Estimates, from a fitted model

For each compound: ML-estimated lattice constant c [angstroms]; ML-estimated T_m [K]
Fe4MnP0.35As0.65B2 (No. 140) = 9.39, 1610
R-3 CaMnF6 = 16.07, 932
Cd5SiP (No. 123) = 8.83, 743
I-42m Na2Te4GeHg = 7.29, 841
Ti4Re2Te8 (No. 148) = 9.43, 1426
ZnCa2GaO4F (No. 140) = 11.64, 1813
I4/m Sr5Ho8Cd4S21 = 10.58, 1709
Au0.6P0.4 (No. 139) = 13.97, 976
Na0.06K0.94Te (No. 194) = 10.64, 876
P4mm PbZr0.37Ti0.63O3 = 5.14, 1439
P6mm BaEu6Sn3B6H2O26 = 6.45, 1575
K2TmCl4 (No. 139) = 14.86, 907
Na2MgBi (No. 194) = 10.27, 872
ScGe7Ir3 (No. 167) = 9.87, 1581
P4/nmm Gd2Ga9CoSi2 = 11.97, 1078
K5Hg4Sn5H4S17N (No. 119) = 10.16, 788
FeHgF6 (No. 148) = 12.50, 655
Sr2Pt3O8 (No. 166) = 12.61, 1684
Sr0.5Ca0.5Ge3 (No. 139) = 12.54, 1005
K3NiH5 (No. 127) = 6.78, 748
YGa0.1Co4.9 (No. 191) = 3.978, 1646
Nb5As4 (No. 87) = 3.215, 2001
GdAgMgAs2 (No. 164) = 6.57, 1485
In0.539Nb3S2.8Te1.2 (No. 176) = 9.01, 1636